At the ML-DFT (r2SCAN) level, Ag2RuInC [P4/mmm, no. 123] shows an interband ε2 (1.25 eV) of 18.6.
At the ML-r2SCAN+rVV10 level, La6Sb3TeS2 [C2/m, no. 12] shows an interband ε2 (1.25 eV) of 1.36.
At the ML-DFT (r2SCAN) level, Hf3Bi [Pnma, no. 62] shows an interband ε2 (1.25 eV) of 27.4.
At the ML-DFT (r2SCAN) level, Ag2AlGeS4 [I-4, no. 82] shows an interband ε2 (1.25 eV) of 1.60.